LiSc3Te3S (Fm-3m) | ML-r2SCAN | B_0 59 GPa
ZrCuSe (C222) | ML-r2SCAN+rVV10 | B_0 110 GPa